Estimates for ideal, clean interfaces

MnAl(001) (P4/mmm) on Co2FeAl(110) (Fm-3m) / estimated r²SCAN+rVV10 / interface separation energy 4.18 J/m²
MgGeAs2(100) (I-42d) on Mg2SiO4(101) (Pnma) / estimated r²SCAN+rVV10 / interface separation energy 1.59 J/m²